Within ML-r2SCAN, the (2-10) surface of Ca3Sm3P7O25 (P-1) (from the bulk band edges) (remark: 4f levels left out) is found to have an ionization energy of 7.67 eV. NiAs2O4 (No. 135) was studied in ML-r²SCAN+U (remark: without LO-TO splitting), where its top optical phonon equals 814 cm-1. Within ML-r2SCAN, Co4Ge2H (No. 65) is found to have a shear modulus of 83 GPa. Within ML-r²SCAN with HSE06 band edges, PdPb2/Si(100), with interfacial Sr (remark: this method failed a lab check) is found to have an electron barrier of 0.51 eV. Within ML-r²SCAN and r²SCAN+rVV10, GaSb2O3F3 (No. 141) is found to have a static permittivity of 13.9. Within ML-r2SCAN, amorphous SiO2/HfO2 with an oxide layer of 50% Mg and 50% Lu (remark: a learned potential made the glass; this method failed a lab check; the HfO2 is largely crystalline) is found to have a threshold shift of -0.283 V. Within ML-r2SCAN, La12OCl34 (No. 58) is found to have an electronic permittivity by r2SCAN of 3.60. Within ML-r2SCAN, V_Pt (q = 0) in ScFePt2 (No. 123) (Pt-rich conditions) is found to have a defect formation energy of 2.52 eV. YAl9As4Se9 (Pc) was studied in ML-TASK, where its estimated band gap equals 2.81 eV. InPd2Cu (Pnma) was studied in ML-r2SCAN, where its plasma frequency equals 5.59 eV. Within ML-HSE06, amorphous As0.49Te0.23Se0.28 (remark: a learned potential made the glass) is found to have an estimated gap without tail states of 1.71 eV. Rb2BeGeTe2Se2 (Fdd2) was studied in ML-r²SCAN+rVV10, where its estimated band gap equals 1.42 eV.